Estimates for ideal, clean interfaces

| Crystal | Method | Remark | Ideal work of separation [J m⁻²] |
|---|---|---|---|
| Au (111) on top of AgLaOS (001) | ML-estimated r2SCAN+rVV10 | this method failed a lab check: work of separation | 1.48 |
| LaLuO3 (001) on top of Pb2OClF (010) | ML-estimated r2SCAN+rVV10 | - | 0.72 |
| film of AgMg (110) on Ga2O3 (100) (β-gallia type) | ML-estimated r2SCAN+rVV10 | this method failed a lab check: a work of adhesion's change between two substrates | 0.79 |
| Sn (101) on top of Pd (100) | ML-estimated r2SCAN+rVV10 | - | 3.5 |
| In (101) on top of Ru (10-11) | ML-estimated r2SCAN+rVV10 | - | 3.24 |
| film of TiAl (101) on Ti-terminated tetragonal perovskite-structured PbTiO3 (100) | ML-estimated r2SCAN+rVV10 | this method failed a lab check: a work of adhesion's change between two substrates | 2.16 |
| HfH2 (101) on top of Pt2Ge3 (001) | ML-estimated r2SCAN+rVV10 | - | 2.38 |
| Fd-3m ScNi2(110) on I4/mmm Na2HgO2(110) | ML-estimated r2SCAN+rVV10 | this method failed a lab check: work of separation | 3.42 |
| cubic CdSe (100) on top of SrS2 (112) | ML-estimated r2SCAN+rVV10 | - | 0.63 |
| TiH2 (101) on top of Ta2AlC (0001) | ML-estimated r2SCAN+rVV10 | - | 4.48 |
| hexagonal MoTe2 (0001) on top of NaO (10-10) | ML-estimated r2SCAN+rVV10 | - | 0.43 |
| Ti2O (0001) on top of GeAsSe (001) | ML-estimated r2SCAN+rVV10 | this method failed a lab check: work of separation | 2.45 |
| YB6 (111) on top of ZrS2 (0001) | ML-estimated r2SCAN+rVV10 | this method failed a lab check: work of separation | 0.53 |
| NbPd3 (001) on top of cubic CuI (110) | ML-estimated r2SCAN+rVV10 | this method failed a lab check: work of separation | 1.6 |
| Pm-3m YZn(111) on Pm-3m PdCu3(100) | ML-estimated r2SCAN+rVV10 | - | 3.25 |
| MgTi2O5 (110) on top of HfO2 (010) (Pbca) | ML-estimated r2SCAN+rVV10 | - | 1.99 |
| TiO2 (101) (I41/amd) on top of Cu2SiS3 (010) | ML-estimated r2SCAN+rVV10 | - | 1.26 |
| Ti8C5 (01-15) on top of AlTi4N3 (0001) | ML-estimated r2SCAN+rVV10 | - | 3.95 |
| Fm-3m TaN(100) on P21/m TaSe3(10-1) | ML-estimated r2SCAN+rVV10 | - | 0.97 |
| Pd2Ge (10-10) on top of HgIn (11-20) | ML-estimated r2SCAN+rVV10 | - | 2.03 |
| ZnGeP2 (110) on top of Cs2TeCl6 (110) | ML-estimated r2SCAN+rVV10 | - | 0.35 |
| Pm-3n W(110) on F-43m AlSb(110) | ML-estimated r2SCAN+rVV10 | this method failed a lab check: work of separation | 2.67 |
| LuPd (110) on top of Tl2PtCl6 (100) | ML-estimated r2SCAN+rVV10 | this method failed a lab check: work of separation | 1.51 |
| P6/mmm YSi2(10-10) on R-3m Ti8C5(01-12) | ML-estimated r2SCAN+rVV10 | - | 3.01 |
| YbHg (100) on top of ZnCN2 (110) | ML-estimated r2SCAN+rVV10 | this method failed a lab check: work of separation | 1.41 |
| hexagonal YSi2 (10-10) on top of TiS3 (001) | ML-estimated r2SCAN+rVV10 | this method failed a lab check: work of separation | 0.35 |
| Pbca HfO2(011) on Pmc21 AlGaN2(100) [wurtzite (11-20)] | ML-estimated r2SCAN+rVV10 | - | 2.07 |
| AlSb (110) on top of Ca3SnO (100) | ML-estimated r2SCAN+rVV10 | - | 0.9 |
| Cmcm ZrGe2(001) on Im-3m Mo(110) | ML-estimated r2SCAN+rVV10 | - | 3.73 |
| NaNO3 (10-11) on top of BiTaO4 (010) | ML-estimated r2SCAN+rVV10 | - | 0.45 |
| MgS (100) on top of zinc-blende BN (100) | ML-estimated r2SCAN+rVV10 | - | 2.16 |
| film of Al (001) on molybdenum disilicide-structured MoSi2 (101) | ML-estimated r2SCAN+rVV10 | this method has passed no lab check, and failed one on pairs that react | 2.69 |